Estimated by a model fitted to DFT

polar orthorhombic HfO2, single Ca atom replacing Hf and the Lu-on-Hf substitution side by side by ML-predicted HSE06 (remark: shallow levels aren't counted) -> 0/-1 level below the conduction band minimum 5.19 eV
bixbyite In2O3 (space group Ia-3), interstitial Cr next to interstitial Li by surrogate HSE06 (remark: shallow levels aren't counted) -> distance of the +2/+1 level below the conduction band 0.51 eV